Estimates, from a fitted model

For each compound: ML-estimated average atomic volume [Å³]; ML-estimated compression modulus [GPa]; ML-estimated shear modulus [gigapascals]; ML-estimated heat conductivity [W m⁻¹ K⁻¹]; ML-estimated microhardness [GPa]
LuRu1.95Co0.05B2, 13.3 202 76 19.8 11.0
Au$_3$TaTi$_4$, 17.0 155 56 17.6 3.27
Rh$_2$In, 15.5 184 58 16.6 3.38
ScH18I3O9, 12.6 16.1 7.0 1.44 0.94
LiMn$_4$Tb, 16.5 71 41.0 4.28 4.34
Rb2.9Cs0.1Sb2Br9, 37 13.3 7.1 0.350 0.55
Ba$_2$LuMnO$_6$, 14.1 138 80 3.07 9.9
Ca$_2$RhTaO$_6$, 11.6 176 93 3.39 12.1